Estimates, from a fitted model

For each compound: ML-estimated elastic constant c11 [GPa]; ML-estimated Debye temperature θ_D [K]
Sc₂CF₂ = 260 600
Al₀.₄Sn₀.₄Co₆.₃₂W₀.₈₈ intermetallic = 280 400
cesium gallium nickel chloride (Cs₂GaNi₂Cl₉) = 34 170
B8Os6P7 = 450 520
TbAl₆ intermetallic = 140 430
LiV(HO₂)₂ = 62 420
copper hydride (CuH₂) = 90 410
C2V = 500 900
KBi(SO4)2 = 78 310
SiC₀.₈O₀.₂ = 410 950
cesium rubidium thallium fluoride (CsRbTlF₃) = 44 150
Co₀.₁₈Au₀.₈₂ intermetallic = 190 180
Ru₀.₉₃Li₀.₀₇ intermetallic = 490 500
CrAuMg intermetallic = 140 270
holmium silver bromide (Ho₂AgBr₇) = 38 130
cerium silver carbide (CeAgC₃) = 130 290
Sr₆Ni₂₃ intermetallic = 150 320
Mg₃SbPd₉O₅ = 200 270
cerium scandium oxide (Ce₂Sc₂O₇) = 330 510
Sr₃MgSb₂O₉ = 230 470
cubic perovskite RbSrF₃ = 90 300
Ta₀.₈₂W₀.₁₈ intermetallic = 300 270
MnNb₂Al intermetallic (Fm-3m, cubic) = 230 400
Gd₀.₃Dy₀.₇ intermetallic = 70 180
CrSi₀.₀₈Fe₀.₉₂CoPd (F-43m, cubic) = 190 370
Pd2C = 220 270
rhodium arsenide (Rh₂₃As₆) = 320 310
Ce₂Mo₄Ru intermetallic = 200 250
F₂ = 6.3 160
Ho0.99Dy0.01Co2B2C = 320 470
Fe₀.₇₇Mn₀.₂₃ intermetallic = 190 440
SmAs₃Rh = 190 300